Machine-learning estimates for known or invented materials (not simulated directly):

Calculations on Rb3Mg3Al2V3O14 (P-1) with ML-G0W0 with spin-orbit coupling yield a predicted energy gap of 3.30 eV.

Calculations on BaIn2F8 (C2/m) with ML-evGW0 yield a predicted energy gap of 8.73 eV.

Calculations on YSc3S6 (Ia-3) with ML-DFT-HSE06 yield a predicted energy gap of 2.59 eV.

Calculations on Ba2PO3N (Pnma) with an ML model of an optimally tuned hybrid with spin-orbit coupling yield a predicted energy gap of 5.98 eV.

With ML-DFT-HSE06, we obtain for RbAgCl2 (Cmcm) a predicted energy gap of 3.58 eV.

With ML-DFT-HSE06, we obtain for Li3NaI4 (Pmn21) a predicted energy gap of 5.32 eV.

With ML-DFT-HSE06, we obtain for Sm2Lu2Zr3O12 (P-1) (remark: 4f levels left out) a predicted energy gap of 5.67 eV.

With ML-DFT-HSE06, we obtain for Ca2GaSbP (P21/m) a predicted energy gap of 0.00 eV.

Calculations on LiGaSnSe4 (I-4) with ML-DD-r2SCANH with spin-orbit coupling yield a predicted energy gap of 2.88 eV.

Calculations on C7H12O2 (P21) with ML-DFT-HSE06 yield a predicted energy gap of 6.53 eV.

Calculations on ZnPd3O7 (P-1) with ML-DD-RSH-CAM with spin-orbit coupling yield a predicted energy gap of 2.68 eV.

With ML-DFT-HSE06, we obtain for Na2SnBr4 (I4/mmm) a predicted energy gap of 1.67 eV.